Estimated by a model fitted to DFT

According to ML-hybrid DFT (HSE06), the Ga–As complex (Ga_Al–As_O) in corundum (alumina) has a binding energy (positive if bound) for As_O^0 + Ga_Al^0 ⇌ (As_O-Ga_Al)^0 of 0.34 eV.
According to estimated hybrid DFT (HSE06), the Co–Li complex (Co_i–Li_Zn) in wurtzite zinc oxide in P63mc (remark: shallow levels aren't counted) has a (0/+) defect level above the top of the valence band of 1.97 eV.
According to ML-estimated hybrid DFT (HSE06), the vacancy–Al complex (V_Hf–Al_Hf) in o-hafnium oxide in Pca21 has a binding energy (positive if bound) for neutral pair from neutral constituents of 1.16 eV.
According to ML-predicted DFT (r2SCAN), Mn_i migration in HfSiO4 (hafnium silicate) in I41/amd (zircon-type, +1 charge state) has a migration barrier of 0.67 eV.
At the surrogate hybrid DFT (HSE06) level, the Sr–Si complex (Sr_Ga–Si_Ga) in InGaZnO4 (IGZO) in P2/m (modeled as an ordered alloy) shows a binding energy (positive if bound) for neutral pair from neutral constituents of 2.88 eV.
According to ML-hybrid DFT (HSE06), the K–H complex (K_i–H_i) in alpha-quartz silica in P3221 has a binding energy (positive if bound) for H_i^- + K_i^+ ⇌ (H_i-K_i)^0 of 1.84 eV.
According to estimated hybrid DFT (HSE06), the Sr–Na complex (Sr_Ca–Na_Ca) in fluorite calcium fluoride (remark: shallow levels aren't counted) has a (-/0) defect level above the top of the valence band of 1.37 eV.
At the ML-estimated hybrid DFT (HSE06) level, the Fe–K complex (Fe_i–K_Ga) in zinc-blende gallium arsenide in F-43m shows a binding energy (positive if bound) for K_Ga^0 + Fe_i^+ ⇌ (K_Ga-Fe_i)^+ of 0.51 eV.
According to estimated hybrid DFT (HSE06), the Mn–In complex (Mn_i–In_Zr) in monoclinic zirconia (remark: shallow levels aren't counted) has a (0/+) defect level above the top of the valence band of 2.97 eV.
At the ML-estimated hybrid DFT (HSE06) level, the Co–Bi complex (Co_i–Bi_Si) in diamond cubic silicon (remark: shallow levels aren't counted) shows a (+/2+) defect level above the top of the valence band of 0.71 eV.
At the ML-predicted hybrid DFT (HSE06) level, a vanadium interstitial defect next to a F interstitial defect in diamond-cubic germanium in Fd-3m shows a binding energy (positive if bound) for F_i^- + vanadium_i^2+ ⇌ (F_i-vanadium_i)^+ of 0.95 eV.
According to ML-predicted DFT (r2SCAN), In_i migration in Cu2O (cuprous oxide) in Pn-3m (cuprite, +1 charge state) has a migration barrier of 0.42 eV.
At the ML-estimated hybrid DFT (HSE06) level, the Zn–C complex (Zn_Si–C_Si) in β-silicon nitride (remark: shallow levels aren't counted) shows a (0/+) defect level above the top of the valence band of 0.22 eV.
According to ML-predicted DFT (r2SCAN), Hf migration by the interstitial mechanism in C in Fd-3m (diamond-cubic, charge +2) has a migration barrier of 2.85 eV.
At the ML-predicted hybrid DFT (HSE06) level, the Na–Mg complex (Na_i–Mg_Zn) in cubic zinc sulfide shows a binding energy (positive if bound) for EF at the CBM of 0.07 eV.
At the ML-DFT (r2SCAN) level, Bi migration by the interstitial mechanism in TiO2 in P42/mnm (rutile, charge +1) shows a migration barrier of 1.25 eV.
According to ML-estimated DFT (r2SCAN), Sr migration by the interstitial mechanism in GeO2 in P42/mnm (rutile, charge +2) has a migration barrier of 0.82 eV.
According to estimated hybrid DFT (HSE06), the Re–O complex (Re_Al–O_N) in w-aluminum nitride has a binding energy (positive if bound) for O_N^- + Re_Al^- ⇌ (O_N-Re_Al)^2- of 1.26 eV.
At the ML-predicted hybrid DFT (HSE06) level, a Ni interstitial defect next to vanadium on the Si site in 4H-silicon carbide in P63mc (remark: shallow levels aren't counted) shows a (0/+) defect level above the top of the valence band of 1.22 eV.
According to ML-hybrid DFT (HSE06), the Sc–P complex (Sc_Ga–P_Ga) in hexagonal gallium nitride has a binding energy (positive if bound) for neutral pair from neutral constituents of 0.42 eV.
At the surrogate DFT (r2SCAN) level, N_i migration in BeO (beryllium oxide) in P63mc (wurtzite, +3 charge state) shows a migration barrier of 2.31 eV.
According to estimated hybrid DFT (HSE06), the Sn–C complex (Sn_B–C_B) in h-boron nitride has a binding energy (positive if bound) for neutral pair from neutral constituents of 2.01 eV.
At the ML-hybrid DFT (HSE06) level, the F–W complex (F_i–W_La) in rhombohedral perovskite lanthanum aluminate (remark: shallow levels aren't counted) shows a (2-/-) defect level above the top of the valence band of 4.89 eV.
At the ML-estimated DFT (r2SCAN) level, Mo migration by the interstitial mechanism in GaP in F-43m (zinc-blende, charge +3) shows a migration barrier of 1.61 eV.